Surrogate-model predictions

Formula	Theory	Remark	Work of separation [J/m²]
film of P-3m1 NiTe2 (0001) on Fd-3m Si (111)	ML-estimated r2SCAN+rVV10	this method failed a lab check: work of separation	1.7
film of I-42d ZnSnSb2 (110) on P6_3/mmc BN (0001)	ML-estimated r2SCAN+rVV10	-	0.26
R-3c LaCuO3(01-12) on R3m KBrO3(11-20)	ML-estimated r2SCAN+rVV10	this method failed a lab check: work of separation	1.05
film of P6_322 Ni3N (0001) on P6_3/m Ca5P3O12F (0001)	ML-estimated r2SCAN+rVV10	this method failed a lab check: work of separation	0.69
film of P-62m Pd2Si (11-21) on Pbcm PbO (100)	ML-estimated r2SCAN+rVV10	this method failed a lab check: work of separation	0.67
film of P4_12_12 SiO2 (101) on R-3m Ba3As2O8 (0001)	ML-estimated r2SCAN+rVV10	-	0.9
I4/mmm In(101) on Fd-3m CoAl2O4(111)	ML-estimated r2SCAN+rVV10	this method failed a lab check: work of separation	1.18
Fm-3m CaF2(111) on P-3m1 Ba5Nb4O15(0001)	ML-estimated r2SCAN+rVV10	-	0.43
Pm-3m TbHg(110) on P63/mcm Nb5N6(0001)	ML-estimated r2SCAN+rVV10	-	2.57
film of P-4m2 CdZnTe2 (112) [zincblende (110)] on P-4m2 InGaSb2 (100) [zincblende (110)]	ML-estimated r2SCAN+rVV10	-	0.98
I4/mmm WSi2(001) on P-3m1 Ag2F(10-10)	ML-estimated r2SCAN+rVV10	-	2.36
P63/mmc V2GaC(0001) on Pm-3m PdCu3(100)	ML-estimated r2SCAN+rVV10	-	4.58
film of F-43m NiMnSb (111) on I4_1/amd ThCl4 (101)	ML-estimated r2SCAN+rVV10	this method failed a lab check: work of separation	0.74
film of Fm-3m TbTe (100) on I4_1/a ZrGeO4 (001)	ML-estimated r2SCAN+rVV10	this method failed a lab check: work of separation	1.18
Pbam Y4C5(100) on I4/mmm Pt2Si(101)	ML-estimated r2SCAN+rVV10	-	2.08
film of P6/mmm AlB2 (10-11) on P6_3mc CdSe (10-10)	ML-estimated r2SCAN+rVV10	this method failed a lab check: work of separation	0.81
film of Fm-3m InTe (100) on P6_322 Ni3N (10-11)	ML-estimated r2SCAN+rVV10	-	2.51
film of P6_3/mmc Zr (0001) on F-43m NiMnSb (111)	ML-estimated r2SCAN+rVV10	-	3.36
film of Fd-3m Mg2GeO4 (110) on Pna2_1 BiInO3 (010)	ML-estimated r2SCAN+rVV10	-	2.47
film of P6_3/mmc AuSn (0001) on I4/m Hf5Te4 (100)	ML-estimated r2SCAN+rVV10	-	1.61
TiO2 (110) (brookite structure) with a Ba (110) overlayer	ML-estimated r2SCAN+rVV10	this method failed a lab check: a work of adhesion's change between two substrates	1.99
film of Fm-3m La (100) on Fm-3m Al (110)	ML-estimated r2SCAN+rVV10	-	2.45
R-3m Bi(01-12) on I41/amd ScVO4(101)	ML-estimated r2SCAN+rVV10	this method failed a lab check: work of separation	0.34
film of I4/mmm Pt2Si (112) on Pmc2_1 ScAlN2 (010) [wurtzite (10-10)]	ML-estimated r2SCAN+rVV10	this method failed a lab check: work of separation	2.4